{"formula": "monolayer SnSe2 on In(101)", "xc": "ML-r2SCAN+rVV10", "unrelaxed work of separation [J/m²]": 0.9}
{"formula": "monolayer Bi2Te3 on Tl(10-10)", "xc": "ML-r2SCAN+rVV10", "unrelaxed work of separation [J/m²]": 0.5}
{"formula": "1L-PtSe2 on a TaC (100) electrode", "xc": "ML-r2SCAN+rVV10", "unrelaxed work of separation [J/m²]": 1.1}
{"formula": "1L-ZrS3 on an Al (100) electrode", "xc": "ML-r2SCAN+rVV10", "unrelaxed work of separation [J/m²]": 0.7}
{"formula": "monolayer SnSe2 on Pd(100)", "xc": "ML-r2SCAN+rVV10", "unrelaxed work of separation [J/m²]": 2.6}
{"formula": "monolayer PdSe2 on Mo(110)", "xc": "ML-r2SCAN+rVV10", "unrelaxed work of separation [J/m²]": 4.6}
{"formula": "1L-BiOI on an In (001) electrode", "xc": "ML-r2SCAN+rVV10", "unrelaxed work of separation [J/m²]": 0.3}
{"formula": "1L-WSSe (S side down) on a Rh (110) electrode", "xc": "ML-r2SCAN+rVV10", "unrelaxed work of separation [J/m²]": 1.6}
{"formula": "monolayer ZrSe2 on Rh(111)", "xc": "ML-r2SCAN+rVV10", "unrelaxed work of separation [J/m²]": 1.6}
{"formula": "1L-PdSe2 on a Sb (0001) electrode", "xc": "ML-r2SCAN+rVV10", "unrelaxed work of separation [J/m²]": 0.3}
{"formula": "monolayer α-In2Se3 (octahedral In down) on CoSi2(111)", "xc": "ML-r2SCAN+rVV10", "unrelaxed work of separation [J/m²]": 1.2}
{"formula": "monolayer MoSi2N4 on Zn(10-10)", "xc": "ML-r2SCAN+rVV10", "unrelaxed work of separation [J/m²]": 0.3}
{"formula": "1L-GaSe on a TiTe2 electrode", "xc": "ML-r2SCAN+rVV10", "unrelaxed work of separation [J/m²]": 0.2}
{"formula": "1L-SnS2 on a Ru (0001) electrode", "xc": "ML-r2SCAN+rVV10", "unrelaxed work of separation [J/m²]": 6.3}
{"formula": "1L-SnS on a CoSi2 (110) electrode", "xc": "ML-r2SCAN+rVV10", "unrelaxed work of separation [J/m²]": 1.5}
{"formula": "monolayer MoS2 on Mo(100)", "xc": "ML-r2SCAN+rVV10", "unrelaxed work of separation [J/m²]": 2.7}